To the reader: each result here is what a machine-learned model estimates the named functional would give, not a calculation or measurement. Some random noise has been added.

When an extra Ru atom on the monolayer taken up by the Mo monovacancy in monolayer MoSe2 is treated with surrogate HSE06, the neutral-pair binding energy (positive when the pair is more stable than its separate neutral parts) is about 5.2 eV.
At the surrogate HSE06 level, the binding energy (energy released when two neutral defects form a neutral pair) for substitutional C on the Ti site immediately neighbouring the Na_i defect in anatase TiO2 is about 1.1 eV.
Our surrogate HSE06 estimate of the binding energy (neutral pair relative to its separate neutral parts, positive if bound) for crystalline InGaZnO4, with Ga and Zn ordered in rows containing a single Bi atom replacing O and S at a site normally held by O as nearest neighbours is 0.0 eV.
With the surrogate HSE06 functional, the pairwise binding energy for Sb substituting for B and a vacancy left by a missing N atom side by side in bulk hexagonal BN (remark: all defects neutral) works out to 5.34 eV.
In the case of the O vacancy in bixbyite Sc2O3 after capturing interstitial Zn (remark: all defects neutral), the defect-defect binding energy from surrogate HSE06 is 2.30 eV.
Entry for a defect pair in Hf0.5Zr0.5O2 in hafnia's polar orthorhombic form, with Hf and Zr in alternate (001) planes with Pd at a site normally held by Zr next to an extra Na atom between lattice sites (remark: all defects neutral): surrogate HSE06 pair binding energy = about 5.69 eV.
For a system consisting of the Li_i defect next to one Ru atom in place of a host Ti atom in SrTiO3 (I4/mcm), the surrogate HSE06 pair binding energy (neutral charge states, negative if unbound) is 2.9 eV.
